Task: estimate the ML-r2SCAN meta-GGA result for BiBaIO$_6$ (P312, No. 149).
Answer: electron effective mass m* 0.94 m₀

Q: What does ML-r2SCAN+rVV10 give for Pb$_5$BaBr$_{12}$ (C2/m, No. 12)?
A: The electron effective mass m* is 0.57 m₀.

Q: What does ML-r2SCAN+U+rVV10 give for HfMnCa$_2$O$_6$ (P2$_1$/c, No. 14)?
A: The electron effective mass m* is 0.84 m₀.

Q: What does ML-r2SCAN+rVV10 give for C9H7IGd2S (P-1)?
A: The electron effective mass m* is 13.6 m₀.

Q: What does ML-r2SCAN meta-GGA give for MoGaIn$_{15}$K$_4$O$_{28}$ (P2$_1$, No. 4)?
A: The electron effective mass m* is 0.31 m₀.

Task: estimate the ML-r2SCAN+U result for Rb2V2WTeO12 (C2).
Answer: electron effective mass m* 3.6 m₀

Task: estimate the ML-r2SCAN+U result for MnNb4O12 (P1).
Answer: electron effective mass m* 4.6 m₀

Task: estimate the ML-r2SCAN+U result for Na2CaMnAl2(PO4)2(OH)2F4 (P-1).
Answer: electron effective mass m* 0.52 m₀

Q: What does ML-r2SCAN+rVV10 give for PaKS$_3$ (R-3, No. 148)?
A: The electron effective mass m* is 16.5 m₀.

Task: estimate the ML-r2SCAN+rVV10 result for Al$_2$CaCl$_8$ (Pmma, No. 51).
Answer: electron effective mass m* 0.55 m₀

Task: estimate the ML-r2SCAN meta-GGA result for Ga$_2$Tl$_2$F$_9$ (C2/m, No. 12).
Answer: electron effective mass m* 4.2 m₀

Task: estimate the ML-r2SCAN+rVV10 result for InAg$_2$TlCl$_6$ (R3, No. 146).
Answer: electron effective mass m* 0.84 m₀

Task: estimate the ML-r2SCAN, without spin-orbit coupling, over all directions result for GaSm$_3$Sb$_2$S$_9$ (P-43m, No. 215).
Answer: electron effective mass m* 0.89 m₀

Task: estimate the ML-r2SCAN meta-GGA result for ZrY$_2$ZnO$_6$ (R3, No. 146).
Answer: electron effective mass m* 0.58 m₀

Q: What does ML-r2SCAN meta-GGA give for CdCeNa$_2$O$_4$ (P2/m, No. 10)?
A: The electron effective mass m* is 27.2 m₀.

Task: estimate the ML-r2SCAN meta-GGA result for V$_3$LiO$_8$ (P2$_1$/m, No. 11).
Answer: electron effective mass m* 2.71 m₀

Q: What does ML-r2SCAN meta-GGA give for Al$_2$Cs$_2$Sb$_2$O$_7$ (Immm, No. 71)?
A: The electron effective mass m* is 0.86 m₀.

Task: estimate the ML-r2SCAN meta-GGA result for IrAl$_2$In$_2$Sr$_5$O$_{13}$Cl (P6$_3$/mmc, No. 194).
Answer: electron effective mass m* 6.9 m₀

Q: What does ML-r2SCAN+U+rVV10 give for HfMn$_3$O$_8$ (R-3m, No. 166)?
A: The electron effective mass m* is 1.62 m₀.

Q: What does ML-r2SCAN+rVV10 give for AlSbSe (Pnma, No. 62)?
A: The electron effective mass m* is 0.39 m₀.

Q: What does ML-r2SCAN+U give for C$_4$H$_{14}$Br$_2$N$_2$NiO$_6$ (P2$_1$/c, No. 14)?
A: The electron effective mass m* is 32 m₀.

Task: estimate the ML-r2SCAN meta-GGA result for TiAl$_4$O$_4$Se$_4$ (C2/m, No. 12).
Answer: electron effective mass m* 0.56 m₀

Q: What does ML-r2SCAN meta-GGA give for Zr$_3$Ba$_3$Ge$_4$O$_{17}$ (R-3m, No. 166)?
A: The electron effective mass m* is 0.63 m₀.

Q: What does ML-r2SCAN meta-GGA give for BaCu2HfS4 (I222)?
A: The electron effective mass m* is 0.85 m₀.